All values below are estimates from a machine-learned model of what the named method would give, not calculations or measurements. Some random noise has been added.

With the surrogate r2SCAN meta-GGA functional, the energy of segregation (dopant at the optimal interface site minus dopant in the semiconductor) for a single B atom replacing Si at the buried interface of NiSi (MnP type)-covered SiGe(001) (remark: an idealized interface) works out to about -0.8 eV.
The predicted best-site segregation energy for an interface between TiCu2Al (relaxed from COD 1541231) and Si(111) containing one Mn atom in an interstitial position (remark: an idealized interface), using surrogate r2SCAN meta-GGA, is about -2.46 eV.
System: the Ca/Si(001) heterointerface hosting a substitutional Se atom (remark: an idealized interface); functional: surrogate r2SCAN meta-GGA; segregation energy (best interface site versus semiconductor bulk, negative values favour pile-up): -4.9 eV.
For interstitial Ni at the buried interface of EuSi2 (ThSi2 type)-covered Si(110) (remark: an idealized interface), we find the surrogate r2SCAN meta-GGA dopant segregation energy (positive if the dopant prefers the semiconductor interior to every interface site) to be -2.4 eV.
For a system consisting of a bismuth–palladium defect pair (Bi$_\text{Si}$–Pd$_\text{Si}$) in zinc-blende GeSi (F$\bar{4}$3m, ordered mixed crystal), the surrogate HSE06 hybrid DFT E$_{bind}$ for neutral defects (energy cost of separating the pair) is 1.32 eV.
The surrogate r2SCAN meta-GGA data give the segregation energy (negative when the best interface site is more stable than a site inside the semiconductor) for the Sb-on-Si substitution at the boundary between SiGe(001) and a film of amorphous HfO1.22N0.52 (remark: an idealized interface; a learned potential made the glass) as -0.37 eV.
The surrogate HSE06 hybrid DFT data give the E_bind for neutral pair from neutral constituents (positive if bound) for a vacancy of Zn next to Hf on Zn's site in ZnTe (F-43m) as about 2.6 eV.
The surrogate r2SCAN+rVV10 number for the separation energy per unit area (after relaxation, impurity kept on the side that minimizes the energy) of the TiAl(101)/HfO2(101) (tetragonal zirconia structure) stack with Ti at a coverage of 1/4 ML between the layers (remark: this method failed a lab check: a work of adhesion's change between two substrates) is 1.4 J/m2.
